Estimated by a model fitted to DFT

| Crystal | Method | Remark | Work of separation [J/m²] |
|---|---|---|---|
| TeO$_{2}$(101) with a Ta$_{2}$Ni(110) overlayer | surrogate r2SCAN+rVV10 | this method failed a lab check: work of separation | 4.93 |
| Pm-3m TbHg(110) on P6/mmm LaCu2(10-11) | surrogate r2SCAN+rVV10 | - | 2.08 |
| Imma Zn2SnO4(001) [spinel (100)] on I-42d CuInTe2(001) | surrogate r2SCAN+rVV10 | - | 1.02 |
| KMgH$_{3}$(110) with a FeAs$_{2}$(010) overlayer | surrogate r2SCAN+rVV10 | - | 1.01 |
| P6222 TaGe2(10-10) on P63/mmc Co(10-10) | surrogate r2SCAN+rVV10 | - | 3.44 |
| Pbcn Mo2C(101) on P6/mmm TiB2(10-12) | surrogate r2SCAN+rVV10 | - | 4.72 |
| hexagonal CdS(10-10) with a Cu$_{3}$Al(001) overlayer | surrogate r2SCAN+rVV10 | this method failed a lab check: work of separation | 1.09 |
| Pbam Pb3O4(100) on P-3m1 Cs2PtC2(11-20) | surrogate r2SCAN+rVV10 | - | 0.92 |